Within ML-vdW-DF3-opt2, a (021) slab of EuGe (space group Cmcm) is found to have a surface energy of 0.88 J/m². Within ML-DFT-HSE06, S-site P in Nb2S9 (space group P-1) (remark: further charges may be stable) is found to have a transition level above valence band (0/-1) of 0.76 eV.